Output of a DFT surrogate for known or invented materials:

Calculations on Sc3Cu8In (R3m) with ML-r2SCAN yield a predicted band gap of 0.00 eV.